Estimated by a model fitted to DFT

Compound	Space group	Case	Functional	Remark	Result
gallium phosphide (GaP)	-	nearest-neighbor Va_{Ga}–S_{P} pair	surrogate hybrid DFT (HSE06)	-	E_bind ((S_{P}-Va_{Ga})⁻² from S_{P}⁺¹ + Va_{Ga}⁻³, positive = bound) 1.77 eV
magnesium oxide (MgO)	-	nearest-neighbor P_{Mg}–Ni_{Mg} pair	estimated hybrid DFT (HSE06)	-	E_bind (Fermi level at the valence band maximum, positive = bound) -1.1 eV
4H-silicon carbide	P63mc	nearest-neighbor Se_{Si}–Se_{Si} pair	ML-estimated hybrid DFT (HSE06)	shallow levels aren't counted	double donor level (+2/+1) above Ev 2.04 eV
monoclinic zirconia	P21/c	zirconium-vacancy-assisted migration of zirconium-site rhenium, singly negative	ML-hybrid DFT (HSE06)	-	migration barrier 3.4 eV
aluminum nitride (AlN)	-	nearest-neighbor Re_{Al}–As_{N} pair	ML-estimated hybrid DFT (HSE06)	-	E_bind ((As_{N}-Re_{Al})⁰ from As_{N}⁰ + Re_{Al}⁰, positive = bound) 0.84 eV
monoclinic hafnium oxide	-	nearest-neighbor Ta_{Hf}–Sc_{Hf} pair	ML-estimated hybrid DFT (HSE06)	shallow levels aren't counted	donor level (+1/0) above Ev 0.34 eV
α-alumina	R-3c	nearest-neighbor Cu_{i}–Cl_{O} pair	estimated hybrid DFT (HSE06)	-	E_bind ((Cl_{O}-Cu_{i})⁰ from Cl_{O}⁺¹ + Cu_{i}⁻¹, positive = bound) 1.28 eV
tetragonal rutile tin dioxide	-	nearest-neighbor F_{i}–C_{Sn} pair	ML-hybrid DFT (HSE06)	-	E_bind ((C_{Sn}-F_{i})⁰ from C_{Sn}⁰ + F_{i}⁰, positive = bound) 1.29 eV
orthorhombic disilicon dinitride oxide	Cmc21	interstitial ruthenium diffusion, doubly positive	surrogate hybrid DFT (HSE06)	-	migration barrier 0.89 eV
IGZO (InGaZnO4)	P2/m	nearest-neighbor Li_{i}–W_{In} pair, compositionally ordered alloy	ML-predicted hybrid DFT (HSE06)	-	E_bind ((W_{In}-Li_{i})⁺³ from W_{In}⁺² + Li_{i}⁺¹, positive = bound) -0.56 eV
bixbyite indium oxide	Ia-3	nearest-neighbor Cu_{In}–Al_{In} pair	ML-estimated hybrid DFT (HSE06)	shallow levels aren't counted	acceptor level (0/-1) above Ev 1.36 eV
hexagonal lanthanum oxide	-	nearest-neighbor Li_{i}–As_{La} pair	estimated hybrid DFT (HSE06)	shallow levels aren't counted	transition level (+1/-1) above Ev 3.57 eV